Task: estimate the ML-r2SCAN result for a crystalline Pb<sub>3</sub>WC<sub>4</sub> gate on a-ZrO<sub>2</sub>, interfacial oxygen 2 nm⁻² (remark: a learned potential made the glass; this method failed a lab check).
Answer: effective work function of the metal on the dielectric 4.24 eV

Task: estimate the ML-r2SCAN result for a SnSr gate on a-Al<sub>2</sub>O<sub>3</sub> (remark: a learned potential made the glass; this method failed a lab check).
Answer: effective work function of the metal on the dielectric 3.29 eV

Task: estimate the ML-r2SCAN result for AlNi on amorphous SiO2 (remark: a learned potential made the glass; this method failed a lab check).
Answer: effective work function of the metal on the dielectric 4.12 eV

Q: What does ML-r2SCAN give for a crystalline Y<sub>3</sub>TiN<sub>4</sub> gate on a-SiO<sub>2</sub> (remark: a learned potential made the glass; this method failed a lab check)?
A: The effective work function of the metal on the dielectric is 3.11 eV.

Q: What does ML-r2SCAN give for a largely disordered Pb<sub>3</sub>Ru gate on a-Al<sub>2</sub>O<sub>3</sub>, interfacial oxygen 2 nm⁻² (remark: a learned potential made the glass; this method failed a lab check)?
A: The effective work function of the metal on the dielectric is 4.38 eV.

Task: estimate the ML-r2SCAN result for a Tl gate on a-HfO<sub>2</sub> (remark: a learned potential made the glass; this method failed a lab check).
Answer: effective work function of the metal on the dielectric 3.83 eV

Task: estimate the ML-r2SCAN result for CuTc on amorphous HfO2 with 4.5 O/nm² between them (remark: a learned potential made the glass; this method failed a lab check).
Answer: effective work function of the metal on the dielectric 4.85 eV

Task: estimate the ML-r2SCAN result for Os3Mo on amorphous HfO2 (remark: a learned potential made the glass; this method failed a lab check).
Answer: effective work function of the metal on the dielectric 4.25 eV

Q: What does ML-r2SCAN give for an IrW gate on a-HfO<sub>2</sub>, interfacial oxygen 7 nm⁻² (remark: a learned potential made the glass; this method failed a lab check)?
A: The effective work function of the metal on the dielectric is 5.20 eV.

Q: What does ML-r2SCAN give for crystalline Hf3V on amorphous Al2O3 (remark: a learned potential made the glass; this method failed a lab check)?
A: The effective work function of the metal on the dielectric is 3.58 eV.

Task: estimate the ML-r2SCAN result for a Cd<sub>3</sub>Tl gate on a-ZrO<sub>2</sub> (remark: a learned potential made the glass; this method failed a lab check).
Answer: effective work function of the metal on the dielectric 3.89 eV

Q: What does ML-r2SCAN give for a TiRe gate on a-SiO<sub>2</sub> (remark: a learned potential made the glass; this method failed a lab check)?
A: The effective work function of the metal on the dielectric is 3.81 eV.

Q: What does ML-r2SCAN give for a LaV gate on a-HfO<sub>2</sub> (remark: a learned potential made the glass; this method failed a lab check)?
A: The effective work function of the metal on the dielectric is 3.30 eV.

Task: estimate the ML-r2SCAN result for Ti3Sb on amorphous Al2O3 (remark: a learned potential made the glass; this method failed a lab check).
Answer: effective work function of the metal on the dielectric 3.76 eV

Q: What does ML-r2SCAN give for a crystalline Zr gate on a-HfSiO<sub>4</sub> (remark: a learned potential made the glass; this method failed a lab check)?
A: The effective work function of the metal on the dielectric is 3.91 eV.

Q: What does ML-r2SCAN give for a Co<sub>3</sub>Cr gate on a-HfSiO<sub>4</sub> (remark: a learned potential made the glass; this method failed a lab check)?
A: The effective work function of the metal on the dielectric is 4.43 eV.

Q: What does ML-r2SCAN give for a Be<sub>3</sub>Tl gate on a-HfO<sub>2</sub> (remark: a learned potential made the glass; this method failed a lab check)?
A: The effective work function of the metal on the dielectric is 3.47 eV.

Q: What does ML-r2SCAN give for a largely disordered Ba<sub>3</sub>W gate on a-Al<sub>2</sub>O<sub>3</sub>, interfacial oxygen 2 nm⁻² (remark: a learned potential made the glass; this method failed a lab check)?
A: The effective work function of the metal on the dielectric is 2.98 eV.

Task: estimate the ML-r2SCAN result for largely disordered W3Ba on amorphous HfO2 (remark: a learned potential made the glass; this method failed a lab check).
Answer: effective work function of the metal on the dielectric 3.34 eV

Q: What does ML-r2SCAN give for a crystalline Zr<sub>3</sub>Lu gate on a-Al<sub>2</sub>O<sub>3</sub> (remark: a learned potential made the glass; this method failed a lab check)?
A: The effective work function of the metal on the dielectric is 3.50 eV.

Task: estimate the ML-r2SCAN result for a Mg<sub>3</sub>Ru gate on a-HfO<sub>2</sub>, interfacial oxygen 2 nm⁻² (remark: a learned potential made the glass; this method failed a lab check).
Answer: effective work function of the metal on the dielectric 3.42 eV

Q: What does ML-r2SCAN give for a largely disordered ReTl gate on a-HfO<sub>2</sub> (remark: a learned potential made the glass; this method failed a lab check)?
A: The effective work function of the metal on the dielectric is 4.07 eV.

Q: What does ML-r2SCAN give for YTi on amorphous HfO2 (remark: a learned potential made the glass; this method failed a lab check)?
A: The effective work function of the metal on the dielectric is 3.30 eV.

Q: What does ML-r2SCAN give for a Nb<sub>3</sub>Ti gate on a-HfO<sub>2</sub> (remark: a learned potential made the glass; this method failed a lab check)?
A: The effective work function of the metal on the dielectric is 3.69 eV.

Task: estimate the ML-r2SCAN result for a crystalline ZrTiC<sub>2</sub> gate on a-HfO<sub>2</sub> (remark: a learned potential made the glass; this method failed a lab check).
Answer: effective work function of the metal on the dielectric 4.67 eV

Q: What does ML-r2SCAN give for a crystalline Nb<sub>3</sub>TiN<sub>4</sub> gate on a-Al<sub>2</sub>O<sub>3</sub> (remark: a learned potential made the glass; this method failed a lab check)?
A: The effective work function of the metal on the dielectric is 3.77 eV.

Task: estimate the ML-r2SCAN result for IrNb on amorphous HfO2 with 2 O/nm² between them (remark: a learned potential made the glass; this method failed a lab check).
Answer: effective work function of the metal on the dielectric 4.22 eV

Task: estimate the ML-r2SCAN result for Ca3Ru on amorphous Al2O3 with 4.5 O/nm² between them (remark: a learned potential made the glass; this method failed a lab check).
Answer: effective work function of the metal on the dielectric 3.19 eV

Task: estimate the ML-r2SCAN result for a largely disordered ScTc gate on a-ZrO<sub>2</sub>, interfacial oxygen 4.5 nm⁻² (remark: a learned potential made the glass; this method failed a lab check).
Answer: effective work function of the metal on the dielectric 3.47 eV

Task: estimate the ML-r2SCAN result for a crystalline NbYN<sub>2</sub> gate on a-Al<sub>2</sub>O<sub>3</sub> (remark: a learned potential made the glass; this method failed a lab check).
Answer: effective work function of the metal on the dielectric 3.27 eV

Task: estimate the ML-r2SCAN result for crystalline NbZrC2 on amorphous Al2O3 (remark: a learned potential made the glass; this method failed a lab check).
Answer: effective work function of the metal on the dielectric 3.92 eV

Task: estimate the ML-r2SCAN result for Pb3Ta on amorphous SiO2 (remark: a learned potential made the glass; this method failed a lab check).
Answer: effective work function of the metal on the dielectric 4.01 eV